Surrogate-model predictions for possibly hypothetical materials

Within ML-r2SCAN, S-Sn-Se glass (31 at.% Sn and 25 at.% Se, balance S) (remark: a learned potential made the glass) is found to have a static dielectric constant of 14.
Within ML-r2SCAN, amorphous Ge oxynitride with 21% N (remark: a learned potential made the glass) is found to have a static dielectric constant of 8.
amorphous Ga40La35Al14Ti11 oxide was studied in ML-r2SCAN (remark: a learned potential made the glass), where its static dielectric constant equals 17.
As-Se glass (45 at.% Se, balance As) was studied in ML-r2SCAN (remark: a learned potential made the glass), where its static dielectric constant equals 12.